# Estimates from a network trained on simulations for known or invented materials

Calculations on amorphous Al₂O₃-Ta₂O₅ (molar ratio 72:28) with ML-r2SCAN with HSE06's shift (remark: a learned potential made the glass; this method failed a lab check) yield a refractive index at 633 nm of 1.832.

Calculations on amorphous Te45Zr24Si31 at 1.882 g/cm³ with ML-r2SCAN with HSE06's shift (remark: a learned potential made the glass; this method failed a lab check) yield a refractive index at 633 nm of 2.590.

With ML-r2SCAN with HSE06's shift, we obtain for amorphous SiO₂-Al₂O₃-Na₂O (molar ratio 67.5:29.1:3.3) (remark: a learned potential made the glass; this method failed a lab check) a refractive index at 633 nm of 1.533.

Calculations on amorphous ZnO-WO₃-Ga₂O₃ (molar ratio 64.4:24.4:11.1) with ML-r2SCAN with HSE06's shift (remark: a learned potential made the glass; this method failed a lab check) yield a refractive index at 633 nm of 1.962.

Calculations on amorphous Al53Hf38La9 oxide with ML-r2SCAN with HSE06's shift (remark: a learned potential made the glass; this method failed a lab check) yield a refractive index at 633 nm of 1.889.

With ML-r2SCAN with HSE06's shift, we obtain for amorphous SnO₂-WO₃-SiO₂-ZnO (molar ratio 55:22:13:10) (remark: a learned potential made the glass; this method failed a lab check) a refractive index at 633 nm of 1.950.

With ML-r2SCAN with HSE06's shift, we obtain for amorphous ZnO-CaO-Al₂O₃ (molar ratio 58.8:28.2:13) (remark: a learned potential made the glass; this method failed a lab check) a refractive index at 633 nm of 1.854.

Calculations on amorphous Ta₂O₅-La₂O₃ (molar ratio 74:26) with ML-r2SCAN with HSE06's shift (remark: a learned potential made the glass; this method failed a lab check) yield a refractive index at 633 nm of 2.077.